Estimates, from a fitted model

Columns: ML-estimated transverse sound velocity [km/s]; ML-estimated rigidity modulus [gigapascals]
KCs2I3, 1.3 6.1
KTbZnSn$_3$O$_9$, 3.3 66
La$_2$Te$_7$Cl$_2$O$_{17}$, 2.1 23.0
BaCuSn, 1.9 20.7
Cu$_{0.17}$Y$_{0.83}$InSe$_2$, 2.0 21.7
AgAlZrO4, 3.1 51
Co$_{0.02}$Zr$_3$SiC$_{1.98}$, 4.5 122
SrCo$_{1.86}$Ni$_{0.14}$As$_2$, 2.4 36.8
Rb$_{16}$Eu$_2$Cr$_3$O$_{20}$, 1.8 13.2
Mo$_3$N$_4$, 4.4 161
Re3Si2, 2.8 119
Ar0.25Cd0.75, 1.6 19.2
AgAlAs2O7, 3.0 44.6